Properties predicted by machine learning:

Within ML-DFT-r2SCAN, La6Mg4O12Te [#217] is found to have a largest effective e_31 of a substrate-clamped film of 0.6 C/m².